At the ML-r²SCAN+rVV10 level, Bi5Y7I8O13 (P-1) shows a formation energy from the elements of -2.41 eV atom⁻¹.

At the ML-r²SCAN+rVV10 level, Ga3Sb4 (P-1) shows a formation energy from the elements of -0.04 eV atom⁻¹.

At the ML-r²SCAN level, Sn3Tl2Au (P-3m1) shows a formation energy from the elements of 0.02 eV atom⁻¹.

According to ML-r²SCAN, Al16Ni7Sr6 (Fm-3m) has a formation energy from the elements of -0.38 eV atom⁻¹.

At the ML-r²SCAN+rVV10 level, NaY(SO4)2 (sodium yttrium double sulfate) (C2/m) shows a formation energy from the elements of -2.27 eV atom⁻¹.

At the ML-HSE level, GaNaGe2N4 (Pc) shows a formation energy from the elements of -0.30 eV atom⁻¹.

At the ML-r²SCAN0 level, CdLi2Cl4 (Fd-3m) shows a formation energy from the elements of -1.82 eV atom⁻¹.

According to ML-r²SCAN+rVV10, Be2OSiN2 (C2/c) has a formation energy from the elements of -1.91 eV atom⁻¹.